Neural-network predictions (not first-principles results):

With ML-r2SCAN with HSE06 band edges, we obtain for the Fe_Mg defect in tetragonal MgSiP₂ (magnesium silicon phosphide) (space group I4̄2d, #122) (remark: further charges may be stable) a (+1/0) defect level above the top of the valence band of 0.45 eV.
Calculations on the GaN/a-Nb₀.₆Ge₀.₄O₁.₄N₀.₆ interface with ML-r2SCAN with hybrid band edges (remark: a learned potential made the glass; this method failed a lab check) yield a CBO (Nb₀.₆Ge₀.₄O₁.₄N₀.₆ relative to GaN) of 0.50 eV.
With ML-r2SCAN+rVV10, we obtain for Pm-3m ScF3(100) on C2/m NbSb2(001) (remark: this method failed a lab check) a W_sep of 1.02 J/m^2.
Calculations on the neutral V_O defect in cubic mercury lead oxide Hg₂Pb₂O₇ (space group Fd3̄m, #227) (in the oxygen-rich limit) with ML-DFT-r2SCAN yield a formation energy of -0.10 eV.